Machine-learning estimates, not calculations

* cubic YPd3(100) grown on tetragonal Hf2Ge(211): ML-r2SCAN+rVV10 W_sep 3.95 J/m^2
* hexagonal C(0001) grown on hexagonal CdSe(10-10): ML-r2SCAN+rVV10 (remark: this method failed a lab check: work of separation) W_sep 0.24 J/m^2
* Be(0001)/Y-terminated YB2(11−21) (aluminium diboride type) interface: ML-r2SCAN+rVV10 (remark: this method has passed no lab check, and failed one on pairs that react) W_sep 1.71 J/m^2
* Fm-3m YSe(100) on Pm-3m Ni3Si(110): ML-r2SCAN+rVV10 W_sep 2.48 J/m^2